Machine-learning estimates for known or invented materials:

hafnium manganese phosphide (Hf3Mn4P4) (space group Immm) was studied in ML-r2SCAN, where its incompressibility equals 139 GPa. the Sr-Ca-Zn-Sn compound SrCaZn6Sn3 (space group P-3m1) was studied in ML-r2SCAN, where its incompressibility equals 53 GPa.